If I recall correctly, MgSnH₁₂O₆Cl₆ has an ML-estimated index of refraction of 1.6. The ML-estimated refractive index of Cd₂Si₃Pb₄SO₁₅ equals 1.91.